# A fitted model's guesses

We ran ML-r²SCAN on Co2PdAu2 (P-3m1) and found that its abs. cross section per particle volume (small sphere in water, 400–700 nm) is 17 μm²/μm³.

We ran ML-r²SCAN on AuRhSr$_{2}$ (Fm-3m, No. 225) and found that its abs. cross section per particle volume (small sphere in water, 400–700 nm) is 28 μm²/μm³.

We ran ML-r²SCAN+rVV10 on BaCuBi2 (P4/nmm) and found that its abs. cross section per particle volume (small sphere in water, 400–700 nm) is 20 μm²/μm³.

When Pt$_{2}$Ni$_{2}$H (R-3m, No. 166) is calculated with ML-r²SCAN, the abs. cross section per particle volume (small sphere in water, 400–700 nm) is 17 μm²/μm³.

When BaSrCoO4 (I4mm) is calculated with ML-r²SCAN+U, the abs. cross section per particle volume (small sphere in water, 400–700 nm) is 20 μm²/μm³.

When Ir5Sc2GaB2 (P4/mbm) is calculated with ML-r²SCAN, the abs. cross section per particle volume (small sphere in water, 400–700 nm) is 10 μm²/μm³.

When Bi$_{2}$Mg$_{3}$ (R-3, No. 148) is calculated with ML-r²SCAN, the abs. cross section per particle volume (small sphere in water, 400–700 nm) is 7.8 μm²/μm³.

We ran ML-r²SCAN on Ca12CuNi7Ge16 (C2/m) and found that its abs. cross section per particle volume (small sphere in water, 400–700 nm) is 19 μm²/μm³.

When IrAgPS (P4/nmm, No. 129) is calculated with ML-r²SCAN, the abs. cross section per particle volume (small sphere in water, 400–700 nm) is 10 μm²/μm³.

We ran ML-r²SCAN on LaMg4In5 (P4/mmm) and found that its abs. cross section per particle volume (small sphere in water, 400–700 nm) is 11 μm²/μm³.

When AlGa$_{2}$Ag$_{2}$ (Pmmn, No. 59) is calculated with ML-r²SCAN, the abs. cross section per particle volume (small sphere in water, 400–700 nm) is 8.5 μm²/μm³.

When Ga$_{3}$Nb$_{6}$TiTa$_{2}$As$_{4}$ (P-31m, No. 162) is calculated with ML-r²SCAN, the abs. cross section per particle volume (small sphere in water, 400–700 nm) is 12 μm²/μm³.

We ran ML-r²SCAN on Ir4Pt2Bi (C2/m) and found that its abs. cross section per particle volume (small sphere in water, 400–700 nm) is 10 μm²/μm³.

When Ga$_{2}$ZnRh$_{4}$Ca (P4/mmm, No. 123) is calculated with ML-r²SCAN, the abs. cross section per particle volume (small sphere in water, 400–700 nm) is 16 μm²/μm³.

We ran ML-r²SCAN on AuCoYLa (P1, No. 1) and found that its abs. cross section per particle volume (small sphere in water, 400–700 nm) is 19 μm²/μm³.

We ran ML-r²SCAN on Mg$_{2}$Ba (P6$_{3}$/mmc, No. 194) and found that its abs. cross section per particle volume (small sphere in water, 400–700 nm) is 29 μm²/μm³.

We ran ML-r²SCAN on Al$_{2}$Ce (R3m, No. 160) and found that its abs. cross section per particle volume (small sphere in water, 400–700 nm) is 13 μm²/μm³.

When InBiMg$_{3}$ (C2/m, No. 12) is calculated with ML-r²SCAN, the abs. cross section per particle volume (small sphere in water, 400–700 nm) is 10 μm²/μm³.

We ran ML-r²SCAN on Mg2Ag3Sn (P2/m) and found that its abs. cross section per particle volume (small sphere in water, 400–700 nm) is 11 μm²/μm³.

We ran ML-r²SCAN on Pt$_{5}$Ni$_{8}$CuZn$_{5}$Y (P-6m2, No. 187) and found that its abs. cross section per particle volume (small sphere in water, 400–700 nm) is 17 μm²/μm³.

We ran ML-r²SCAN on Ca$_{8}$Si$_{8}$Mo$_{4}$Ir$_{15}$Rh$_{5}$ (Cm, No. 8) and found that its abs. cross section per particle volume (small sphere in water, 400–700 nm) is 11 μm²/μm³.

We ran ML-r²SCAN on Ni$_{3}$Mg$_{2}$Sc$_{3}$ (P6$_{3}$/mcm, No. 193) and found that its abs. cross section per particle volume (small sphere in water, 400–700 nm) is 18 μm²/μm³.

When InZn$_{2}$OsO (P4/mmm, No. 123) is calculated with ML-r²SCAN, the abs. cross section per particle volume (small sphere in water, 400–700 nm) is 13 μm²/μm³.

We ran ML-r²SCAN on Y2RhSb (P4/mmm) and found that its abs. cross section per particle volume (small sphere in water, 400–700 nm) is 15 μm²/μm³.

When Ir$_{5}$BaGe$_{2}$ (Immm, No. 71) is calculated with ML-r²SCAN, the abs. cross section per particle volume (small sphere in water, 400–700 nm) is 15 μm²/μm³.

We ran ML-r²SCAN on Ag$_{6}$In$_{4}$Cr$_{2}$Ge$_{3}$C (Amm2, No. 38) and found that its abs. cross section per particle volume (small sphere in water, 400–700 nm) is 13 μm²/μm³.

When AuSrCu (C2/m, No. 12) is calculated with ML-r²SCAN, the abs. cross section per particle volume (small sphere in water, 400–700 nm) is 25 μm²/μm³.

When Au$_{3}$Sn$_{2}$Ga$_{2}$Zn$_{2}$ (I4mm, No. 107) is calculated with ML-r²SCAN, the abs. cross section per particle volume (small sphere in water, 400–700 nm) is 11 μm²/μm³.

We ran ML-r²SCAN on Ir$_{4}$ZrSc$_{2}$Ge$_{3}$ (P-4m2, No. 115) and found that its abs. cross section per particle volume (small sphere in water, 400–700 nm) is 11 μm²/μm³.

When Ag$_{2}$Mg$_{9}$Np (I4$_{1}$/amd, No. 141) is calculated with ML-r²SCAN, the abs. cross section per particle volume (small sphere in water, 400–700 nm) is 14 μm²/μm³.

We ran ML-r²SCAN on PtRuMnTa (Pmmm, No. 47) and found that its abs. cross section per particle volume (small sphere in water, 400–700 nm) is 8.6 μm²/μm³.

We ran ML-r²SCAN on Ga$_{9}$Ni$_{2}$Tb$_{3}$ (Immm, No. 71) and found that its abs. cross section per particle volume (small sphere in water, 400–700 nm) is 12 μm²/μm³.